| crystal | method | remark | result |
|---|---|---|---|
| amorphous Si57Al28Ti8Mg7 oxide | ML-r²SCAN | a learned potential made the glass | estimated band gap including tail states 3.22 eV |
| melt-quenched amorphous Te73Sb22Si5 | ML-HSE06 | a learned potential made the glass | estimated Eg (without band tails) 1.19 eV |
| melt-quenched amorphous Se61Sb32Ga7 | ML-r²SCAN+D3 | a learned potential made the glass | estimated Eg (without band tails) 1.45 eV |
| amorphous Mg40Si29Ta20Y11 oxynitride with 40% N | ML-r²SCAN | a learned potential made the glass | estimated band gap including tail states 2.93 eV |
| amorphous Ge43Se12Ga45 | ML-HSE06 | a learned potential made the glass | estimated Eg (without band tails) 1.76 eV |
| melt-quenched amorphous Se74Ge26 | ML-r²SCAN+D3 | a learned potential made the glass | estimated Eg (without band tails) 1.78 eV |
| amorphous Ge93La7 oxide | ML-r²SCAN | a learned potential made the glass | estimated band gap including tail states 3.65 eV |
| melt-quenched amorphous Se87Ge8La5 | ML-HSE06 | a learned potential made the glass | estimated Eg (without band tails) 2.19 eV |